Li2RhO3 in C2/m, neutral O vacancy, O-rich
functional: ML-r2SCAN
E_f: 2.71 eV

a-Hf0.57B0.35Si0.08Ox
functional: ML-r²SCAN+rVV10
remark: a learned potential made the glass
volumetric mass density: 6.64 g/cm³

AgMgGaSe3 in Cm
functional: ML-r²SCAN+rVV10
remark: without LO-TO splitting
highest Γ-point phonon frequency: 319 cm⁻¹

BaCaMgSbP in Cmc21, (010) slab, from the bulk band edges
functional: ML-r²SCAN+rVV10
E_vac − E_VBM: 2.69 eV

Ga0.125Al0.875As/Al0.875In0.125P heterojunction grown on GaAs(001)
functional: ML-HSE06 with spin–orbit coupling
remark: this method failed a lab check
CBO (second layer relative to the first layer): -0.38 eV

Ta2MnC in P63/mmc
functional: ML-r2SCAN
electrical resistivity at 300 K: 44.7 micro-ohm cm

columbite-type MgNb2O6
functional: ML-r2SCAN
r2SCAN high-frequency relative permittivity: 4.55

ThO2 (111)/rhombohedral LaAlO3 (0001) heterostructure
functional: ML-r²SCAN+rVV10 with HSE06 band edges
VBO (film relative to the substrate): 0.58 eV

Cs2MgSnO4 in I-4
functional: ML-r2SCAN
high-frequency relative permittivity: 3.16

BiGaIrO6 in Cc
functional: ML-r²SCAN+U
formation energy from the elements: -1.28 eV per atom

Zr6TeS8 in Pmm2
functional: ML-HSE06
predicted band gap E_g: 0.00 eV

amorphous Y66Hf34 oxynitride with 49% N
functional: ML-r²SCAN+rVV10
remark: a learned potential made the glass
volumetric mass density: 6.65 g/cm³

YRh2 (110)/NaCl (100)
functional: ML-r²SCAN+rVV10
remark: this method failed a lab check
work of separation per unit area: 0.72 J/m2

monolayer GeSe on Ni(111)
functional: ML-r²SCAN+rVV10
unrelaxed W_sep: 2.09 J/m2

CsHf4O7N in C222
functional: ML-r2SCAN
high-frequency relative permittivity: 3.74

Sr3ZnF8 in P4/mmm
functional: ML-r2SCAN
modulus of elasticity in shear: 29.9 GPa

KCa2LaS4 in P2/m
functional: ML-HSE06
predicted band gap E_g: 3.09 eV

BaNa2F4 in I41/a
functional: ML-r2SCAN
hole effective mass m_h*: 10.3 mₑ

TbFeTeO6 in P-31c, evaluated at temperature T = 300 K
functional: ML-r²SCAN+U
phonon thermal conductivity of the isotopically pure crystal: 8.4 W m⁻¹ K⁻¹

CuPd (110) on top of LaAlO3 (10−10) (rhombohedral perovskite type)
functional: ML-r²SCAN+rVV10 with HSE06 band edges
Schottky barrier height for electrons: 2.28 eV

In2Br3Cl3 in P21/c
functional: ML-r²SCAN+rVV10
remark: without LO-TO splitting
highest Γ-point phonon frequency: 303 cm⁻¹

Ni3ThO5 in R32, neutral O vacancy, O-rich
functional: ML-r²SCAN+rVV10
E_f: 4.50 eV

amorphous Al61Ge23Y16 oxide
functional: an ML model of a learned potential
volumetric mass density: 3.58 g/cm³

Y2CuGe6 in P-3m1
functional: ML-r2SCAN
predicted band gap E_g: 0.00 eV

amorphous P60Si40 oxynitride with 6% N
functional: ML-r2SCAN
remark: a learned potential made the glass
static relative permittivity: 4.58

Y4Au3Ti in Pmm2, (013) slab
functional: an ML model of the study of adsorption in HSE06+D4 (starting from r²SCAN's structures)
energy change on hydrogen adsorption using the HSE06 hybrid functional with Grimme's D4 dispersion: -1.15 eV

Zn3CoO4 in Pmc21
functional: ML-r²SCAN+U
hole effective mass m_h*: 3.8 mₑ

GaAs0.875Sb0.125/GaAs0.25P0.75 on Ge(110)
functional: ML-HSE06 with spin–orbit coupling
remark: this method failed a lab check
VBO (first layer relative to the second layer): 0.46 eV

YZrRhIr in P4mm
functional: ML-LDA
formation energy from the elements: -0.83 eV per atom

ML Bi2Se3 supported on VS2
functional: ML-r²SCAN+rVV10
unrelaxed W_sep: 0.27 J/m2

Rb2VCu3F12 in P-1
functional: ML-HSE06
high-frequency relative permittivity: 2.42

NbSb2 (001)/AgYTe2 (100) stack
functional: ML-r²SCAN+rVV10 with HSE06 band edges
remark: this method failed a lab check
Schottky barrier height for electrons: 0.86 eV